These calculated values have been blurred a little, so none is exact

4H-SiC (P63mc), S on C's site next to a vacancy of C | approximate HSE06 | double donor level (2+/1+) above E_v 1.8 eV
HfO2 (Pca21), Mg on Hf's site next to interstitial H | approximate HSE06 | transition level (1-/3-) above E_v 4.99 eV
monoclinic zirconium(IV) oxide, Al_Zr-N_O associate | approximate HSE06 (remark: Al_Zr–N_O(+4) has rearranged away from the named sites) | transition level (4+/3+) above E_v 0.79 eV